formula & symmetry & case & functional & remark & result \\
\hline
Zn2V2O7 (zinc vanadium oxide) & C2/c, no. 15 & Cl_O & ML-r²SCAN with HSE06 band edges & further charges may be stable & transition level above valence band (+1/0) 2.5 eV \\
ordered ZnTe0.5Se0.5 & I-42d, no. 122 & Fe_Zn & ML-r²SCAN+rVV10 with HSE06 band edges & further charges may be stable & transition level above valence band (+1/0) 0.4 eV \\
Mn in W at 900 K & - & - & ML-r2SCAN & - & free energy of segregation to grain boundaries -0.6 eV \\
Ba2Mo2Bi2O (barium molybdenum bismuth oxide) & I4/mmm, no. 139 & Ba hopping between interstitial positions, ion charge: 2, path: the easiest & ML-HSE06 on a learned potential's paths & - & migration barrier 0.7 eV \\
Gd2Hf4TiOsPt3 & P3 & - & ML-r2SCAN & - & bulk modulus 133 GPa \\
ZrC/SiGe (110) Schottky junction & - & - & ML-r2SCAN & - & interface energy 0.8 J/m² \\
K3Li6AsP2O12 & P21/m, no. 11 & - & ML-r2SCAN & - & mean electron mass 0.7 m_e \\
PbO (001) covered by Al3Sc (111) & - & - & ML-r²SCAN+rVV10 & this method failed a lab check & work of separation 0.5 J/m² \\
NaTi2S4(SH) in bilayer form & - & - & ML-r²SCAN+rVV10 & this method failed a lab check & work of separation 0.32 J/m² \\
In0.0625Al0.625Ga0.3125N/AlGaN (50% Al), coherently strained to (10−10)-oriented GaN & - & - & ML-HSE06 + SOC & this method failed a lab check & hole barrier from the first layer into the second 0.0 eV \\
bilayer NbTe2Cl2 & - & - & ML-r²SCAN+rVV10 & this method failed a lab check & work of separation 0.25 J/m² \\
1L GaTe contacted by WSi2 (110) & - & - & ML-r²SCAN+rVV10 & - & unrelaxed work of separation 0.9 J/m² \\